Estimates, from a fitted model

Table. ML-estimated energy gap [eV].
BiOBr0.7I0.3: 1.98
CuAlTeO: 1.62
CdSe0.09S0.91: 2.29
GaAs0.69Sb0.31: 0.89
CsInTe1.2Se0.8: 2.18
NdSI: 3.07
Sr6LiLaGe3O6: 1.55
CoB2O4: 4.16
MnCd3Se4: 2.12
BaMgN2Zn: 2.05
CsPbI1.7Br1.3: 2.09
Sb2Se1.7S1.3: 1.32
AgBa2InTe4: 1.28
CuWN2: 1.26
Cu2AgICl4: 1.74
Ba2Al0.9Sb0.1InTe5: 1.38